Approximate values from a learned model for known or invented materials.

Formula  Symmetry  System  Functional  Remark  Result
junction between Al0.25Ga0.75As0.75P0.25 and Al0.75Ga0.25As0.875P0.125 on GaAs0.125P0.875(001)  -  -  ML-HSE06+SOC  this method failed a lab check  hole barrier from the first layer into the second 0.2 eV
Sr3BiP  Pm-3m  P migration by the interstitial mechanism, path: the easiest  ML-HSE06 on a learned potential's paths  -  migration barrier 0.7 eV
Mn8Hg2Si  Cm  -  ML-r2SCAN  -  resistivity at 300 K 99 μΩ cm
FeGeO3  P-1  (100) surface, from the bulk band edges  ML-r2SCAN  -  ionization potential 5.0 eV
Al0.5625Ga0.4375As0.6875Sb0.3125/In0.875Ga0.125As0.125P0.875 on GaAs(001)  -  -  ML-HSE06+SOC  this method failed a lab check  hole barrier from the first layer into the second 0.5 eV
In0.375Ga0.625As0.8125Sb0.1875/In0.5625Al0.4375As on In0.25Al0.75As(001)  -  -  ML-HSE06+SOC  this method failed a lab check  electron barrier from the first layer into the second 0.3 eV
LuYO2(O2)  Pmm2  -  ML-r2SCAN+rVV10  -  electron effective mass 1.4 m_e
Mn3GaIr2Zn2In  Amm2  -  ML-r2SCAN  -  shear modulus 54 GPa